Estimates, from a fitted model

compound | ML-estimated direct gap [eV]
Sn0.96Sb0.04S2 | 2.6
Ge2SiS4 | 2.8
B4MnC4 | 1.9
Gd6Al3VO16 | 4.2
Bi0.3Si2.7N4 | 4.6
K6Ca2SnO7 | 4.2
AsC5Sb3H9I2 | 2.6
Tb2Se3 | 1.3